Estimated by a model fitted to DFT

The Zr-on-Mo substitution and the F_i defect side by side in 2H-MoS2 (P63/mmc) was studied in surrogate HSE06, where its binding energy (positive if they attract) (Zr_Mo(-2) + F_i(-1) → Zr_Mo–F_i(-3)) equals -0.56 eV.
Within ML-estimated HSE06, substitutional zinc on the indium sublattice next to interstitial nitrogen in bixbyite In2O3 (Ia-3) is found to have a binding energy (positive if they attract) (between neutral defects) of 2.3 eV.
Within estimated HSE06, the Cl_O-F_i complex in β-Ga2O3 is found to have a binding energy (positive if they attract) (Cl_O(+1) + F_i(+1) → Cl_O–F_i(+2)) of 0.04 eV.
Within ML-predicted HSE06, Be on the Al sublattice with Si substituting for N as its nearest neighbour in wurtzite AlN (P63mc) is found to have a pair binding energy (Be_Al(0) + Si_N(+4) → Be_Al–Si_N(+4)) of 4.07 eV.
Al on Zn's site next to C on O's site in zincite (ZnO) was studied in ML-estimated HSE06, where its complex binding energy for total charge +3 equals -1.17 eV.
Within ML-estimated HSE06, a Te_Ge substitution next to a Cu_i interstitial in germanium is found to have a binding energy for Te_Ge(+2) + Cu_i(+1) + 2 e⁻ → Te_Ge–Cu_i(+1) of 0.01 eV.
Ga on P's site next to Ti on In's site in zinc-blende InP (F-43m) was studied in estimated HSE06, where its binding energy (positive if they attract) (Ga_P(0) + Ti_In(+1) → Ga_P–Ti_In(+1)) equals 0.51 eV.
The Li_Ga-Na_i pair in wurtzite GaN was studied in ML-predicted HSE06, where its energy lowering upon pairing, Li_Ga(-1) + Na_i(+1) → Li_Ga–Na_i(0) equals 1.12 eV.
A H interstitial beside Ca replacing a Si atom in diamond cubic Si (Fd-3m) was studied in ML-predicted HSE06, where its energy lowering upon pairing, Ca_Si(-2) + H_i(+1) → Ca_Si–H_i(-1) equals 1.8 eV.
Within surrogate HSE06, Al on Si's site next to As on Si's site in 3C-SiC (F-43m) is found to have an energy released by the reaction Al_Si(-1) + As_Si(+1) → Al_Si–As_Si(0) of 0.44 eV.
Within ML-HSE06, the nearest-neighbour pair of Cd occupying one In site and the Zn_Ga substitutional defect in crystalline InGaZnO4, with Ga and Zn ordered in rows is found to have a binding energy (attraction positive) for Cd_In(0) + Zn_Ga(0) → Cd_In–Zn_Ga(0) of 0.22 eV.
Sb substituting for Ga directly beside Mn at a site normally held by Ga in zinc-blende GaAs (F-43m) was studied in surrogate HSE06, where its binding energy (positive if they attract) (Fermi level at the conduction band's bottom) equals 0.6 eV.
Within surrogate HSE06, S on O's site next to interstitial Fe in monoclinic HfO2 is found to have an equilibrium binding energy at the conduction band's bottom of 0.66 eV.
Within ML-predicted HSE06, the nearest-neighbour configuration of the Mg-on-Ce substitution and the I-on-O substitution in fluorite CeO2 is found to have an energy lowering upon pairing, I_O(+3) + Mg_Ce(0) → I_O–Mg_Ce(+3) of 2.7 eV.
A complex of C at an O site and Ti substituting for Hf in HfSiO4 (I41/amd) was studied in ML-HSE06, where its energy lowering upon pairing, C_O(+5) + Ti_Hf(0) → C_O–Ti_Hf(+5) equals 1.66 eV.
Within ML-HSE06, Bi on C's site next to interstitial Cr in C (Fd-3m) is found to have a binding energy (positive if they attract) (Bi_C(-1) + Cr_i(+1) → Bi_C–Cr_i(0)) of 2.95 eV.
Within surrogate HSE06, a complex of a H atom at an interstitial site and an extra, interstitial Mn atom in zircon-type ZrSiO4 is found to have a binding energy for H_i(+1) + Mn_i(+1) → H_i–Mn_i(+2) of 0.08 eV.
A complex of Ti in place of one Sn atom and a Ti_Sn substitution in rutile SnO2 was studied in ML-HSE06, where its binding energy (positive if they attract) (Ti_Sn(0) + Ti_Sn(+1) → Ti_Sn–Ti_Sn(+1)) equals 0.41 eV.
Within ML-predicted HSE06, an extra Na atom between lattice sites adjacent to one Se atom in place of a host O atom in rhombohedral LaAlO3 (R-3c) is found to have a stabilization energy of the pair in Se_O(+4) + Na_i(+1) → Se_O–Na_i(+5) of -0.26 eV.
Within ML-estimated HSE06, K at an interstitial site with P at a site normally held by O as its nearest neighbour in Cu2O (Pn-3m) is found to have a binding energy (positive if they attract) (between neutral defects) of 2.18 eV.
A Mg_Al substitution paired with interstitial Li in α-Al2O3 (R-3c) was studied in ML-predicted HSE06, where its binding energy (positive if they attract) (between neutral defects) equals 7.96 eV.
The 1NN complex of a single P atom replacing Si with the Cr interstitial in zinc-blende SiGe (F-43m) (an ordered alloy) was studied in ML-estimated HSE06, where its pair binding energy for a Fermi level at the conduction band's bottom equals 0.37 eV.
Within estimated HSE06, an extra Se atom between lattice sites and a single Li interstitial on neighbouring sites in 2H-WSe2 is found to have an equilibrium binding energy at the valence band's top of 0.14 eV.
Within ML-HSE06, the I_N-In_B complex in h-BN is found to have an association energy for I_N(0) + In_B(-2) → I_N–In_B(-2) of 2.27 eV.